These calculated values have been blurred a little, so none is exact

A single In atom replacing Ga paired with C at a site normally held by Ga at nearest-neighbour distance in wurtzite GaN was studied in approximate HSE06, where its distance of the +2/+1 level below the conduction band equals 2.63 eV.
Within approximate HSE06, substitutional Si on the Zr site with Y occupying one Zr site as its nearest neighbour in monoclinic ZrO2 (remark: some electrons of Si_Zr–Y_Zr(-3) may be the host's own) is found to have a transition level below conduction band (-1/-3) of 0.59 eV.
Within approximate HSE06, the Mg_Zn-N_O complex in B4 ZnO is found to have an energy of the 0/-1 transition below the conduction band bottom of 1.01 eV.
Within approximate HSE06, P occupying one Si site directly beside N occupying one O site in zircon, ZrSiO4 is found to have a charge transition level (0/-2) below the conduction band minimum of 0.09 eV.
N on O's site next to N on O's site in hafnon (HfSiO4) was studied in approximate HSE06, where its transition level below conduction band (+1/0) equals 4.4 eV.